Estimated by a model fitted to DFT

Within estimated r2SCAN+rVV10, a full-Heusler Co2FeAl (110)/monoclinic Pd7Se2 (001) stack is found to have a work of separation (WoS) of 3.1 J m⁻². a tetragonal NiF2 (101)/rhombohedral La4Ti3O12 (01-12) stack was studied in estimated r2SCAN+rVV10, where its work of separation (WoS) equals 1.46 J m⁻².